Machine-learning estimates, not calculations

the P$\bar{3}$m1 Er$_{2}$O$_{2}$Se(01$\bar{1}$1)/F$\bar{4}$3m GaN(110) interface was studied in estimated r²SCAN+rVV10, where its work of separation equals 1.03 J/m². Within estimated r²SCAN+rVV10, the Fm$\bar{3}$m Cs$_{2}$TeBr$_{6}$(111)/I$\bar{4}$2d CuPN$_{2}$(100) interface is found to have a work of separation of 0.49 J/m².